Surrogate-model predictions

estimated HSE06 run on 4H-SiC, vanadium diffusing interstitially, 3+ charge state finished: migration barrier = 2.91 eV